A fitted model's guesses for materials that may not exist (not simulated directly):

According to ML-r2SCAN+rVV10 shifted to the HSE06 gap, NaCa2Cl5 (Cmcm) has a predicted E<sub>onset</sub> − E<sub>g</sub> of 0.234 eV.

At the ML-r2SCAN+rVV10 shifted to the HSE06 gap level, Rb2AgNbTe4 (Fddd) shows a predicted E<sub>onset</sub> − E<sub>g</sub> of 0.276 eV.

According to ML-r2SCAN+rVV10 shifted to the HSE06 gap, Ca6PoSe5 (P4/n) has a predicted E<sub>onset</sub> − E<sub>g</sub> of 0.674 eV.

At the ML-r2SCAN shifted to the HSE06 gap level, Sr3InO6 (Cmc21) shows a predicted E<sub>onset</sub> − E<sub>g</sub> of 0.080 eV.

According to ML-r2SCAN shifted to the HSE06 gap, LaGaWO<sub>6</sub> (lanthanum gallium tungsten oxide) (No. 14) has a predicted E<sub>onset</sub> − E<sub>g</sub> of 0.202 eV.

According to ML-r2SCAN shifted to the HSE06 gap, Na2GaBO4 (P21/c) has a predicted E<sub>onset</sub> − E<sub>g</sub> of 0.480 eV.

At the ML-r2SCAN shifted to the HSE06 gap level, AlHfLi<sub>3</sub>H<sub>2</sub>O<sub>4</sub> (No. 6) shows a predicted E<sub>onset</sub> − E<sub>g</sub> of 0.335 eV.

According to ML-r2SCAN shifted to the HSE06 gap, Sr3CdV2O9 (C2) has a predicted E<sub>onset</sub> − E<sub>g</sub> of 0.126 eV.

According to ML-r2SCAN+rVV10 shifted to the HSE06 gap, C<sub>4</sub>H<sub>5</sub>ON<sub>2</sub>Br (No. 2) has a predicted E<sub>onset</sub> − E<sub>g</sub> of 0.087 eV.

At the ML-r2SCAN shifted to the HSE06 gap level, DyBiV<sub>2</sub>O<sub>8</sub> (dysprosium bismuth vanadium oxide) (No. 8) (remark: 4f levels left out) shows a predicted E<sub>onset</sub> − E<sub>g</sub> of 0.212 eV.

According to ML-r2SCAN shifted to the HSE06 gap, Cs<sub>2</sub>TlMnF<sub>6</sub> (cesium thallium manganese fluoride) (No. 225) has a predicted E<sub>onset</sub> − E<sub>g</sub> of 0.128 eV.

According to ML-r2SCAN shifted to the HSE06 gap, Li3Y2ScAl4S12 (P-3) has a predicted E<sub>onset</sub> − E<sub>g</sub> of 0.331 eV.

At the ML-r2SCAN+rVV10 shifted to the HSE06 gap level, C<sub>6</sub>H<sub>12</sub>O<sub>2</sub> (No. 2) shows a predicted E<sub>onset</sub> − E<sub>g</sub> of 0.223 eV.

According to ML-r2SCAN+U shifted to the HSE06 gap, Sn<sub>2</sub>ZrWO<sub>6</sub> (tin zirconium tungsten oxide) (No. 1) has a predicted E<sub>onset</sub> − E<sub>g</sub> of 0.355 eV.

At the ML-r2SCAN+rVV10 shifted to the HSE06 gap level, Cr<sub>3</sub>TeBr<sub>3</sub>Cl<sub>4</sub> (No. 156) shows a predicted E<sub>onset</sub> − E<sub>g</sub> of 0.235 eV.

According to ML-r2SCAN+rVV10 shifted to the HSE06 gap, CuSe2Cl (P21/c) has a predicted E<sub>onset</sub> − E<sub>g</sub> of 0.145 eV.

At the ML-r2SCAN+rVV10 shifted to the HSE06 gap level, Ge<sub>7</sub>H<sub>7</sub>Cl<sub>2</sub>O (No. 14) shows a predicted E<sub>onset</sub> − E<sub>g</sub> of 0.126 eV.

At the ML-r2SCAN+rVV10 shifted to the HSE06 gap level, RbAg2AsSe4 (I-42m) shows a predicted E<sub>onset</sub> − E<sub>g</sub> of 1.084 eV.

At the ML-r2SCAN shifted to the HSE06 gap level, BaLuCuS<sub>3</sub> (barium lutetium copper sulfide) (No. 63) shows a predicted E<sub>onset</sub> − E<sub>g</sub> of 0.765 eV.

At the ML-r2SCAN+rVV10 shifted to the HSE06 gap level, C<sub>2</sub>H<sub>13</sub>NO<sub>12</sub>Te<sub>2</sub>U (No. 2) shows a predicted E<sub>onset</sub> − E<sub>g</sub> of 0.102 eV.

At the ML-r2SCAN shifted to the HSE06 gap level, LiHgZn3InS6 (P21/c) shows a predicted E<sub>onset</sub> − E<sub>g</sub> of 0.074 eV.

According to ML-r2SCAN+rVV10 shifted to the HSE06 gap, Ag3OsBr2Cl6 (C2/m) has a predicted E<sub>onset</sub> − E<sub>g</sub> of 0.061 eV.

According to ML-r2SCAN shifted to the HSE06 gap, YCd<sub>3</sub>P<sub>3</sub> (yttrium cadmium phosphide) (No. 194) has a predicted E<sub>onset</sub> − E<sub>g</sub> of 0.526 eV.

At the ML-r2SCAN+rVV10 shifted to the HSE06 gap level, Ca2BrCl3 (R-3m) shows a predicted E<sub>onset</sub> − E<sub>g</sub> of 0.345 eV.

According to ML-r2SCAN+rVV10 shifted to the HSE06 gap, Cs<sub>2</sub>NaAmI<sub>6</sub> (cesium sodium americium iodide) (No. 225) has a predicted E<sub>onset</sub> − E<sub>g</sub> of 0.087 eV.

According to ML-r2SCAN shifted to the HSE06 gap, SnSr<sub>2</sub>SiN<sub>4</sub> (No. 4) has a predicted E<sub>onset</sub> − E<sub>g</sub> of 0.301 eV.

According to ML-r2SCAN+rVV10 shifted to the HSE06 gap, AgRb<sub>5</sub>O<sub>2</sub>Te (No. 123) has a predicted E<sub>onset</sub> − E<sub>g</sub> of 0.613 eV.

At the ML-r2SCAN+rVV10 shifted to the HSE06 gap level, CdTlAgCl6 (P312) shows a predicted E<sub>onset</sub> − E<sub>g</sub> of 0.287 eV.

At the ML-r2SCAN shifted to the HSE06 gap+SOC level, Bi<sub>2</sub>Sn<sub>2</sub>O<sub>7</sub> (bismuth tin oxide) (No. 12) shows a predicted E<sub>onset</sub> − E<sub>g</sub> of 0.471 eV.

According to ML-r2SCAN+U shifted to the HSE06 gap, PbCuSe<sub>2</sub>O<sub>6</sub> (No. 33) has a predicted E<sub>onset</sub> − E<sub>g</sub> of 0.089 eV.

At the ML-r2SCAN shifted to the HSE06 gap+SOC level, Cs<sub>2</sub>LiPuBr<sub>6</sub> (cesium lithium plutonium bromide) (No. 164) shows a predicted E<sub>onset</sub> − E<sub>g</sub> of 0.654 eV.

At the ML-r2SCAN+U shifted to the HSE06 gap level, Ni<sub>9</sub>In<sub>6</sub>B<sub>3</sub>O<sub>22</sub> (No. 62) shows a predicted E<sub>onset</sub> − E<sub>g</sub> of 0.925 eV.